formula  space group  theory  result
TiH2 on Si(110)  -  ML-r²SCAN  areal energy density of the interface 0.95 J/m²
Sr<sub>4</sub>BaS<sub>5</sub>  I4/mmm  ML-r2SCAN and r2SCAN+rVV10  ε<sub>inf</sub> 4.32
Ca2GeIr6Pd6Au9  C2/m  ML-r²SCAN  elastic shear modulus 44.1 GPa
VPd<sub>6</sub>Au<sub>2</sub>  P1  ML-r²SCAN  predicted energy band gap 0.00 eV